A fitted model's guesses for real and hypothetical materials (not calculations).

* Mo(110) on SiC(11−20) (4H structure): ML-r2SCAN+rVV10 (remark: this method failed a lab check) interfacial cleavage energy 3.92 J m⁻²
* rhenium (0001)–rhenium diboride (10−10) interface: ML-r2SCAN+rVV10 (remark: this method failed a lab check) interfacial cleavage energy 5.39 J m⁻²
* antimony (0001)–yttrium phosphate (100) interface: ML-r2SCAN+rVV10 (remark: this method failed a lab check) interfacial cleavage energy 0.33 J m⁻²
* palladium (001)–tantalum monoboride (101) interface: ML-r2SCAN+rVV10 (remark: this method failed a lab check) interfacial cleavage energy 4.56 J m⁻²
* cadmium (0001)–potassium bromide (110) interface: ML-r2SCAN+rVV10 (remark: this method failed a lab check) interfacial cleavage energy 0.31 J m⁻²
* CuZn (110)–tantalum carbide (110) interface: ML-r2SCAN+rVV10 (remark: this method failed a lab check) interfacial cleavage energy 3.44 J m⁻²
* lead (111)–zirconium carbide (110) interface: ML-r2SCAN+rVV10 (remark: this method failed a lab check) interfacial cleavage energy 2.29 J m⁻²
* palladium (111)–dimolybdenum carbide (101) interface: ML-r2SCAN+rVV10 (remark: this method failed a lab check) interfacial cleavage energy 3.98 J m⁻²